Learned estimates of DFT results for real and hypothetical materials (not calculations)

Ba4LaO5 (I4), (100) surface; ML-r²SCAN+rVV10; surface energy 0.52 J/m2
Ag4Mn3O7(BO3) (I-4), for T = 300 K; ML-r²SCAN+U; isotopically pure lattice thermal conductivity 0.83 W/(m K)